Output of a DFT surrogate for possibly hypothetical materials:

ML-r2SCAN predicts that hexagonal AgY$_3$GeS$_7$ [P6$_3$] (at 300 K) has a lattice contribution to the thermal conductivity with 100 nm grains of 1.19 W/(m K).